Estimates for ideal, clean interfaces

Crystal & Method & Remark & W$_{sep}$ [J/m2] \\
\hline
Cmcm ZrSi2(010) on P21/m Nb2Se3(10-1) & estimated r²SCAN+rVV10 & - & 1.88 \\
Ru-ended RuSi (111) covered by Be (0001) & estimated r²SCAN+rVV10 & this method has passed no lab check, and failed one on pairs that react & 3.75 \\
Ti$_{5}$Si$_{3}$ (10$\bar{1}$0) on a TiSe (10$\bar{1}$0) substrate & estimated r²SCAN+rVV10 & - & 2.57 \\
Cu (111) on a FeF$_{2}$ (001) substrate & estimated r²SCAN+rVV10 & this method failed a lab check: work of separation & 1.16 \\
Co$_{2}$Si (001) on an Ag$_{2}$O (100) substrate & estimated r²SCAN+rVV10 & this method failed a lab check: work of separation & 3.2 \\
Ni$_{2}$Si (101) on a PtSb (10$\bar{1}$0) substrate & estimated r²SCAN+rVV10 & - & 2.06 \\
Pm-3m BaNbO3(100) on Pa-3 RuS2(100) & estimated r²SCAN+rVV10 & this method failed a lab check: work of separation & 2.06 \\
SnO$_{2}$ (100) on a MgAl$_{2}$Se$_{4}$ (0001) substrate & estimated r²SCAN+rVV10 & - & 0.33 \\
Hf$_{5}$Al$_{3}$N (10$\bar{1}$0) on a NdRhO$_{3}$ (001) substrate & estimated r²SCAN+rVV10 & this method failed a lab check: work of separation & 4.78 \\
Pd$_{4}$S (100) on a LuS (100) substrate & estimated r²SCAN+rVV10 & - & 3.14 \\
Si-ended Mo$_{5}$Si$_{3}$ (110) covered by Hf (0001) & estimated r²SCAN+rVV10 & this method has passed no lab check, and failed one on pairs that react & 3.72 \\
Ti-ended Ti$_{5}$Si$_{3}$ (0001) covered by Zr (0001) & estimated r²SCAN+rVV10 & this method has passed no lab check, and failed one on pairs that react & 3.3 \\
Ir$_{2}$Si (001) on a Cd (0001) substrate & estimated r²SCAN+rVV10 & - & 2.27 \\
Pm-3m TiRu(110) on P63/mmc LiO(0001) & estimated r²SCAN+rVV10 & this method failed a lab check: work of separation & 1.64 \\
I4/mmm Sr2TiO4(110) on Fd-3m Si(100) & estimated r²SCAN+rVV10 & - & 1.2 \\
Fm-3m MnS(100) on P-43m Cu3VS4(110) & estimated r²SCAN+rVV10 & - & 0.77 \\
film of Cu2ZnGeS4 (001) [I-42m] on MgSc2S4 (100) [Fd-3m] & estimated r²SCAN+rVV10 & - & 0.71 \\
Fm-3m YSe(100) on P6/mmm ThNi2(10-11) & estimated r²SCAN+rVV10 & - & 1.37 \\
PbSe (111) on a tetragonal PbTiO$_{3}$ (100) substrate & estimated r²SCAN+rVV10 & - & 0.65 \\
Li (100) on a Ti (10$\bar{1}$0) substrate & estimated r²SCAN+rVV10 & - & 1.88 \\
I4/mcm Pt3Ge(112) on Cmcm Hf3AlN(010) & estimated r²SCAN+rVV10 & - & 5.73 \\
In (110) on a WSe$_{2}$ (0001) substrate & estimated r²SCAN+rVV10 & this method failed a lab check: work of separation & 0.37 \\
IrO$_{2}$ (100) on an OsAl$_{2}$ (101) substrate & estimated r²SCAN+rVV10 & this method failed a lab check: work of separation & 4.94 \\
LaS (100) on a BaF$_{2}$ (110) substrate & estimated r²SCAN+rVV10 & this method failed a lab check: work of separation & 0.95 \\
P63/mmc Ta2GaC(0001) on Fm-3m Rb2S(110) & estimated r²SCAN+rVV10 & this method failed a lab check: work of separation & 1.24 \\
PdSb$_{2}$ (100) on a hexagonal CdS (10$\bar{1}$0) substrate & estimated r²SCAN+rVV10 & this method failed a lab check: work of separation & 0.63 \\
SnO$_{2}$ (110) on an YOF (0001) substrate & estimated r²SCAN+rVV10 & - & 1.09 \\
Ba$_{2}$Nb$_{5}$O$_{9}$ (001) on a ScGe (111) substrate & estimated r²SCAN+rVV10 & - & 1.54 \\
NiAs (10$\bar{1}$1) on a CaSO$_{4}$ (001) substrate & estimated r²SCAN+rVV10 & this method failed a lab check: work of separation & 0.45 \\
BP (111)B on an AgScO$_{2}$ (0001) substrate & estimated r²SCAN+rVV10 & - & 1.87 \\
Mg (10$\bar{1}$0) on a ZrS$_{2}$ (0001) substrate & estimated r²SCAN+rVV10 & this method failed a lab check: work of separation & 0.89 \\
P4132 Nb3Al2C(100) on Pm-3m LuPd(110) & estimated r²SCAN+rVV10 & - & 3.1 \\